Task: estimate the ML-r²SCAN+rVV10 result for single-layer PdSe2 on a Ni(111) electrode.
Answer: unrelaxed work of separation W_sep 2.60 J m⁻²

Q: What does ML-DFT (r2SCAN) give for As2CoMn [Pmm2]?
A: The formation energy is -0.23 eV atom⁻¹.

Task: estimate the ML-DFT (r2SCAN) result for CaNi9Zn2 [P4/mbm].
Answer: bulk modulus K 154 GPa

Task: estimate the ML-DFT (r2SCAN) result for a (20-1)-oriented surface of O7Si2Tm2 [C2/m] (from the bulk band edges) (remark: 4f levels left out).
Answer: ionization potential 7.77 eV

Q: What does ML-DFT (r2SCAN) give for BC3Ga3 [Imm2]?
A: The formation energy is 0.11 eV atom⁻¹.

Q: What does ML-r²SCAN with HSE06's shift give for amorphous Si96Ca4 oxynitride with 71% N (remark: a learned potential made the glass; this method failed a lab check)?
A: The predicted band gap energy by the Tauc method is 4.83 eV.

Q: What does ML-hybrid DFT (HSE06) give for As2FeRuV2 [Pm]?
A: The predicted bandgap energy is 1.12 eV.

Q: What does an ML model of a dielectric-dependent hybrid with spin–orbit coupling give for the AgNbO3/PbSnO3 interface (substrate: GdScO3(001)) (remark: this method failed a lab check)?
A: The band offset VBM(AgNbO3) − VBM(PbSnO3) is 0.28 eV.

Q: What does ML-r²SCAN+rVV10 with HSE06 band edges give for cubic InP(100) covered by tetragonal AgYTe2(100), fit 4?
A: The band offset VBM(AgYTe2) − VBM(InP) is 0.69 eV.

Q: What does ML-DFT (r2SCAN) give for Mn6O20Sr7 [Amm2]?
A: The predicted bandgap energy is 1.28 eV.

Task: estimate the ML-DFT (r2SCAN) result for As8LiO32Sr3Zr4 [P1].
Answer: high-frequency dielectric constant 3.41

Q: What does ML-r²SCAN+rVV10 with HSE06 band edges give for hexagonal WSe2(0001) covered by cubic NaI(100)?
A: The band offset VBM(NaI) − VBM(WSe2) is -1.02 eV.

Q: What does ML-r²SCAN+rVV10 give for rhombohedral MgPdF6(01-12) with a tetragonal In(101) overlayer (remark: this method failed a lab check)?
A: The W_sep is 2.66 J m⁻².

Q: What does ML-HSE06 with spin–orbit coupling give for the In0.125Al0.875As0.0625P0.9375/Ga0.125Al0.875As interface (substrate: In0.125Al0.875As(001)) (remark: this method failed a lab check)?
A: The band offset CBM(Al0.875Ga0.125As) − CBM(In0.125Al0.875As0.0625P0.9375) is 0.37 eV.

Task: estimate the ML-DFT (r2SCAN) result for CoGe3La [Cmmm].
Answer: Drude plasma frequency 2.95 eV

Task: estimate the ML-DFT (r2SCAN) result for amorphous Co62Te38 (remark: a learned potential made the glass).
Answer: density ρ 7.39 g/cc